Q: What does ML-r²SCAN give for Ba8Hf3Zr5O24 in Pm-3m?
A: The Poisson ratio (ν) is 0.238.

Q: What does ML-r²SCAN give for SrCd2In in Amm2?
A: The spectral extent of optical hyperbolicity is 0.000 eV.